Rough figures, taken from calculations and perturbed at random.

Checked the approximate DFT-r2SCAN transition level above valence band (-2/-4) for C on O's site next to a vacancy of O in HfO2 (Pca21) and got about 4.79 eV.
Approximate DFT-r2SCAN predicts the lowest energy found relative to the nearest pair (charge 0, 4.77 Å apart) for the Ga–F complex (GaHf–FO) in HfZrO₄ (hafnium zirconium oxide) (Pc, ordered mixed crystal) to be about 0.2 eV.
In the case of LaCd(110) covered by Sr₂Ru₃O₁₀(100), the work of separation from approximate r²SCAN+rVV10 is about 2.9 J/m².
Method: approximate DFT-r2SCAN; property: free energy of segregation to grain boundaries; structure: Pb in the Ta matrix (T = 700 K); value: about -0.27 eV.
Method: approximate r²SCAN (VASP, on a learned potential's structure, cutoff ev: 450, mesh ang: 32, semicore: True); property: segregation energy per defect; structure: the C-doped Ru (10-11) grain boundary (dopant at interstitial position 1, cell enlarged 2-fold); value: -0.65 eV.
With the approximate r²SCAN (VASP, relaxed) functional, the segregation energy from the bulk for the As_Si defect with 2 Ti and 3 Si in its coordination shell at site 1 in plane 1 of the Si/a-Ti₀.₅₀Si₀.₅₀ junction (wide sample 1) works out to about -1.28 eV.
Method: approximate DFT-r2SCAN; property: segregation energy (from the interior of Si); structure: the Si/Si₀.₇₅Ge₀.₂₅(001) heterostructure with As replacing an interfacial Ge or Si atom (sheet concentration of 1.66×10¹⁴ atoms/cm²) (remark: the alloy is an ordered stand-in); value: 0.03 eV.
For the transition level below conduction band (+2/0) of the S–Fe complex (SO–FeGa) in β-Ga₂O₃ (C2/m), approximate DFT-HSE06 yields about 2.63 eV.
The approximate PBE0 value of the transition level above valence band (+1/0) for the C–C complex (CSi–CSi) in α-quartz SiO₂ (P3₂21) (remark: C_Si–C_Si(0) may not be converged) is about 2.86 eV.
The approximate r²SCAN+rVV10 (Ansatz, mesh ang: 32) result for the segregation energy per defect of the Co Σ5(100) twist GB with interstitial F at site 3 and with N and B substituted at the loose and tight sites respectively is -1.25 eV.
